Surrogate-model predictions

Crystal; Symmetry; System; Theory; Remark; Result
bixbyite In2O3; -; nearest-neighbour configuration of Si substituting for O and one Si atom in place of a host In atom; ML-predicted HSE06; shallow levels aren't counted; +5/+3 ionization level above the VBM 1.55 eV
cubic diamond (C); -; vacant C site next to a N_i interstitial; ML-predicted HSE06; shallow levels aren't counted; E(-1/-2) − E_VBM 4.64 eV
β-Ga2O3; C2/m; Nb_Ga substitution paired with substitutional Nb on the Ga sublattice; ML-estimated HSE06; shallow levels aren't counted; ε(+1/0) − E_V 3.62 eV
diamond-cubic Ge; Fd-3m; nearest-neighbour configuration of one Pd atom in place of a host Ge atom and B substituting for Ge; surrogate HSE06; shallow levels aren't counted; energy of the -1/-2 transition above the valence band top 0.7 eV
HfZrO4; Pc; nearest-neighbor pair of Zn in place of one Zr atom and a Cd atom occupying a Hf site, an ordered alloy; estimated HSE06; shallow levels aren't counted; E(0/-1) − E_VBM 1.07 eV
β-Si3N4; -; Be on Si's site next to a vacancy of N; estimated HSE06; shallow levels aren't counted; transition level above valence band (-1/-2) 4.85 eV
monoclinic ZrO2; -; As at an O site next to F on the O site; ML-predicted HSE06; shallow levels aren't counted; location of ε(+2/0) above the valence band edge 2.27 eV
wurtzite GaN; P63mc; nearest-neighbor pair of a C interstitial and Sn at a Ga site; estimated HSE06; shallow levels aren't counted; transition level above valence band (+1/0) 2.33 eV
gallium phosphide; -; vanadium at an interstitial site next to O at an interstitial site; ML-estimated HSE06 hybrid DFT; shallow levels aren't counted; transition level above valence band (+1/0) 1.76 eV
4H-SiC; -; O_C-Ta_C complex; estimated HSE06; shallow levels aren't counted; E(+3/+1) − E_VBM 1.33 eV
zinc-blende ZnS; -; Y-on-Zn substitution next to an extra K atom between lattice sites; ML-estimated HSE06; shallow levels aren't counted; location of ε(+2/0) above the valence band edge 2.64 eV
w-AlN; -; one Y atom in place of a host Al atom next to In occupying one Al site; estimated HSE06; shallow levels aren't counted; energy of the +1/0 transition above the valence band top 0.13 eV
HfO2; Pca21; complex of an Ag_Hf substitution and Re replacing a Hf atom; estimated HSE06; shallow levels aren't counted; energy of the +1/0 transition above the valence band top 1.29 eV
hexagonal La2O3; -; C on O's site next to P on O's site; ML-HSE06; shallow levels aren't counted; +8/+7 ionization level above the VBM 1.02 eV
alpha-quartz GeO2; -; Na occupying one Ge site paired with Zn at a site normally held by Ge at nearest-neighbour distance; ML-predicted HSE06; shallow levels aren't counted; E(-1/-2) − E_VBM 3.19 eV
sapphire (Al2O3); -; one Ca atom in place of a host Al atom next to one Hf atom in place of a host Al atom; ML-predicted HSE06; shallow levels aren't counted; transition level above valence band (+1/0) 0.67 eV
rutile TiO2; P42/mnm; phosphorus at a titanium site beside iron substituting for titanium; ML-HSE06; shallow levels aren't counted; thermodynamic charge transition level (+3/+2) from the valence band 0.22 eV
rutile SnO2; -; Mn substituting for Sn next to one Ga atom in place of a host O atom; surrogate HSE06; shallow levels aren't counted; +4/+2 level, VBM-referenced 1.38 eV
rhombohedral LaAlO3; R-3c; magnesium at an aluminum site beside carbon at an oxygen site; estimated HSE06; shallow levels aren't counted; position of the +3/+1 level above the VBM 2.7 eV
silicon; -; defect pair of O in an interstitial position and vanadium in an interstitial position; ML-HSE06; shallow levels aren't counted; (0/+) defect level above the top of the valence band 1.1 eV
BN; F-43m; complex of substitutional Sc on the B site and Si occupying one B site at nearest-neighbour separation; ML-HSE06; shallow levels aren't counted; thermodynamic charge transition level (+1/-1) from the valence band 5.24 eV
α-quartz SiO2; -; Sn on Si's site next to Zn on Si's site; ML-predicted HSE06; shallow levels aren't counted; E(-1/-2) − E_VBM 2.94 eV
2H-MoS2; P63/mmc; Si_S-V_S complex; ML-estimated HSE06; shallow levels aren't counted; -1/-2 ionization level above the VBM 0.98 eV
2H-WS2; P63/mmc; nearest-neighbor pair of a Sr atom occupying a W site and Na substituting for W; ML-HSE06; shallow levels aren't counted; thermodynamic 0/-1 level above the valence band 0.26 eV